A fitted model's guesses for real and hypothetical materials (not first-principles results):

Q: What does ML-r2SCAN meta-GGA give for barium pentafluoroaluminate in P212121, No. 19?
A: The mean lattice thermal conductivity with one isotope of each element at 300 K by the Boltzmann equation in r2SCAN is 1.63 W/(m K).

Q: What does ML-r2SCAN+rVV10 give for Cd2AuGaSe4 in P2, No. 3 (300 K)?
A: The isotopically pure lattice thermal conductivity is 0.60 W/(m K).

Task: estimate the ML-r2SCAN meta-GGA result for VSb2F8 in C2/c, No. 15 (300 K).
Answer: isotopically pure lattice thermal conductivity 1.23 W/(m K)

Task: estimate the ML-r2SCAN+U result for CaMn2O4-type trimanganese tetraoxide (300 K).
Answer: isotopically pure lattice thermal conductivity 4.2 W/(m K)

Q: What does ML-r2SCAN+rVV10 give for Sr4Lu4InGa3Se16 in P4/nbm (at 300 K)?
A: The isotopically pure lattice thermal conductivity is 1.11 W/(m K).

Q: What does ML-r2SCAN+rVV10 give for Li2Tl2GeS4 in C222?
A: The mean lattice thermal conductivity with one isotope of each element at 300 K by the Boltzmann equation in r2SCAN is 0.52 W/(m K).

Task: estimate the ML-r2SCAN meta-GGA result for NiSc2S3 in C2/c, No. 15.
Answer: mean lattice thermal conductivity with one isotope of each element at 300 K by the Boltzmann equation in r2SCAN 3.9 W/(m K)

Q: What does ML-r2SCAN+U+rVV10 give for NbMgO4 in Pmc21, No. 26 (300 K)?
A: The isotopically pure lattice thermal conductivity is 5.4 W/(m K).

Task: estimate the ML-r2SCAN meta-GGA result for barium aluminate in Pnma, No. 62 (300 K).
Answer: isotopically pure lattice thermal conductivity 6.2 W/(m K)

Task: estimate the ML-r2SCAN meta-GGA result for AgZnBiSe3 in Cm, No. 8.
Answer: mean lattice thermal conductivity with one isotope of each element at 300 K by the Boltzmann equation in r2SCAN 0.74 W/(m K)

Q: What does ML-r2SCAN meta-GGA give for LuBi5PdO10 in Cmc21, No. 36?
A: The mean lattice thermal conductivity with one isotope of each element at 300 K by the Boltzmann equation in r2SCAN is 1.54 W/(m K).

Q: What does ML-r2SCAN meta-GGA give for BaW2TeO9 in P21, No. 4 (300 K)?
A: The isotopically pure lattice thermal conductivity is 1.16 W/(m K).

Q: What does ML-r2SCAN meta-GGA give for K2Na4Be2O5 in P42/mnm, No. 136 (300 K)?
A: The isotopically pure lattice thermal conductivity is 2.84 W/(m K).

Task: estimate the ML-r2SCAN+rVV10 result for LiYMg2Cd4Te8 in P-3m1, No. 164.
Answer: mean lattice thermal conductivity with one isotope of each element at 300 K by the Boltzmann equation in r2SCAN 1.36 W/(m K)

Q: What does ML-r2SCAN meta-GGA give for Ra3Sc3N5 in C2/c, No. 15?
A: The mean lattice thermal conductivity with one isotope of each element at 300 K by the Boltzmann equation in r2SCAN is 1.63 W/(m K).

Q: What does ML-r2SCAN+rVV10 give for Hf(TeO3)2 in P21/c, No. 14?
A: The mean lattice thermal conductivity with one isotope of each element at 300 K by the Boltzmann equation in r2SCAN is 1.57 W/(m K).

Q: What does ML-r2SCAN+rVV10 give for verneite (Na2Ca3Al2F14) (300 K)?
A: The isotopically pure lattice thermal conductivity is 1.45 W/(m K).

Task: estimate the ML-r2SCAN meta-GGA result for LaAl4C3N in C2/m, No. 12 (300 K).
Answer: isotopically pure lattice thermal conductivity 9.4 W/(m K)

Q: What does ML-r2SCAN meta-GGA give for In4SiC4 in P63mc, No. 186 (300 K)?
A: The isotopically pure lattice thermal conductivity is 15.7 W/(m K).

Q: What does ML-r2SCAN meta-GGA give for Cs2Pb2O3 in I213, No. 199 (temperature: 300)?
A: The mean lattice thermal conductivity with one isotope of each element at 300 K by the Boltzmann equation in r2SCAN is 0.89 W/(m K).

Task: estimate the ML-r2SCAN meta-GGA result for PbCd2HfO6 in R3, No. 146 (300 K).
Answer: isotopically pure lattice thermal conductivity 4.2 W/(m K)

Q: What does ML-r2SCAN meta-GGA give for Ga2GeTe in I-42d (temperature: 300)?
A: The mean lattice thermal conductivity with one isotope of each element at 300 K by the Boltzmann equation in r2SCAN is 11.0 W/(m K).

Task: estimate the ML-r2SCAN meta-GGA result for SrMgO2 in P63/m, No. 176 (300 K).
Answer: isotopically pure lattice thermal conductivity 4.7 W/(m K)

Q: What does ML-r2SCAN+U give for Sr6LuCr(BO3)6 in R-3, No. 148 (300 K)?
A: The isotopically pure lattice thermal conductivity is 2.34 W/(m K).